Rough figures, taken from calculations and perturbed at random.

In the case of Ga for Ge in the film (site 3, with 4 Ti and 2 Si as neighbours) at a contact of amorphous Ti0.33(Si,Ge)0.67 on Si0.5Ge0.5, sample 3, the Φ_Bn shift from approximate HSE06 + spin-orbit coupling is about 0.3 eV.
The predicted association energy (neutral pair from neutral constituents, isolated defects minus complex) for the calcium–nitrogen complex (Ca_Zr–N_O) in baddeleyite (zirconium(IV) oxide) (remark: the host may rearrange around Ca_Zr–N_O(0); the host may rearrange around Ca_Zr(0)), using approximate HSE06, is about 3.01 eV.
If you need the unrelaxed work of separation W_sep for monolayer Sb2Te3/Ti3C2Cl2, approximate r2SCAN+rVV10 gives about 0.06 J/m².
For Zn substituting for Ge or Si at the Si0.5Ge0.5/Si(111) heterointerface (0.65×10¹⁴/cm²) (remark: the alloy is an ordered stand-in), the impurity segregation energy (interface minus bulk Si0.5Ge0.5) at the approximate r2SCAN level of theory is about 0.05 eV.
